Estimated by a model fitted to DFT

According to ML-HSE06, the 1NN complex of an empty O lattice site with Be at a site normally held by Cu in cuprite Cu2O (remark: shallow levels aren't counted) has a ε(0/-1) − E_V of 1.87 eV.
According to estimated HSE06, Ba on the Zr site next to Ga on the Zr site in monoclinic ZrO2 (remark: shallow levels aren't counted) has a 0/-1 thermodynamic level (from VBM) of 0.84 eV.
At the ML-estimated HSE06 level, the nearest-neighbour configuration of the Ag-on-Ga substitution and a single P vacancy in zinc-blende GaP (F-43m) shows a complex binding energy with E_F at mid-gap of 1.97 eV.
According to surrogate HSE06, the nearest-neighbour configuration of the C_i defect and a single H interstitial in tetragonal SrTiO3 (remark: shallow levels aren't counted) has a location of ε(+2/+1) above the valence band edge of 2.59 eV.
At the surrogate HSE06 level, carbon on the oxygen site next to hafnium in place of one tin atom in rutile SnO2 shows a charge-conserving binding energy for C_O(+4) + Hf_Sn(0) → C_O–Hf_Sn(+4) of 0.25 eV.
At the estimated HSE06 level, diffusing Mn interstitials carrying total charge +3 in LiTaO3 (rhombohedral) shows a hopping barrier for long-range diffusion of 2.04 eV.
At the ML-HSE06 level, Li on the Zn site beside Ag in place of one In atom in InGaZnO4 (P2/m) (an ordered alloy) (remark: shallow levels aren't counted) shows a 0/-1 thermodynamic level (from VBM) of 0.81 eV.
According to ML-estimated HSE06, interstitially diffusing Ge in the +4 charge state in MgO (rock-salt) has an activation energy for migration of 2.37 eV.
At the surrogate hybrid DFT (HSE06) level, a defect pair of interstitial vanadium and a Si-on-C antisite defect in 4H-SiC (P6<sub>3</sub>mc, hexagonal) shows a complex binding energy for neutral defects (energy released on pairing) of 0.64 eV.
At the surrogate r2SCAN level, the Mo_Ga-V_Ga pair in the 0 charge state in Ga2O3 (β-phase) shows a long-range migration barrier of 2.84 eV.
At the ML-HSE06 level, iron at a silicon site paired with a sulfur atom occupying an oxygen site in α-quartz SiO2 shows a binding energy with the Fermi level at mid-gap of 0.51 eV.
According to ML-predicted HSE06, substitutional S on the P site adjacent to interstitial Na in zinc-blende InP (remark: shallow levels aren't counted) has a +2/0 charge-state transition energy above the VBM of 1.32 eV.
At the ML-predicted HSE06 level, Mn at an Al site paired with Sr replacing an Al atom in 2H-AlN (remark: shallow levels aren't counted) shows a transition level above valence band (+1/0) of 1.22 eV.
According to ML-estimated HSE06, the Ca_Al-Si_Al complex in rhombohedral LaAlO3 has a complex binding energy for total charge +2 of 0.19 eV.
At the surrogate r2SCAN level, Mo atom at an interstitial site in the +2 charge state in GeO2 (P42/mnm) (rutile) shows a diffusion barrier of 1.83 eV.
According to ML-estimated r2SCAN, Ta(i) carrying total charge +5 in La2O3 (P-3m1) (hexagonal) has a migration enthalpy of 1.94 eV.
According to surrogate r2SCAN, the S interstitial carrying total charge +2 in litharge-type SnO has an activation energy for migration of 1.09 eV.
At the surrogate HSE06 level, a nearest-neighbor pair of substitutional C on the Al sublattice and Be in place of one Al atom in α-Al2O3 shows a binding energy (positive if they attract) (Be_Al(-1) + C_Al(-3) + e⁻ → Be_Al–C_Al(-5)) of -0.29 eV.
According to surrogate HSE06, one Se atom in place of a host S atom next to a single Be atom replacing W in tungstenite (WS2) (P63/mmc) (remark: shallow levels aren't counted) has a depth of the 0/-1 level below the CBM of 1.18 eV.
According to estimated HSE06, Mn on Zr's site next to interstitial Cu in Hf0.5Zr0.5O2 in hafnia's polar orthorhombic form, with Hf and Zr in alternate (001) planes (remark: shallow levels aren't counted) has a ε(-2/-4) − E_V of 5.35 eV.
At the ML-predicted DFT-HSE06 level, interstitial C next to interstitial vanadium (V, which isn't a vacancy) in diamond cubic Si (Fd-3m) (remark: shallow levels aren't counted) shows a (0/-) thermodynamic transition level above the valence band edge of 1.06 eV.
According to surrogate r2SCAN, Nb atom at an interstitial site [+4] in ZnO (P63mc) (wurtzite) has an activation energy for migration of 1.41 eV.
According to estimated HSE06, Zr on Hf's site next to interstitial H in polar orthorhombic HfO2 has a neutral-state association energy of 0.1 eV.
At the ML-estimated HSE06 level, B on Ge's site next to interstitial Cr in zinc-blende SiGe (F-43m) (an ordered alloy) (remark: shallow levels aren't counted) shows a E(+1/0) − E_VBM of 0.39 eV.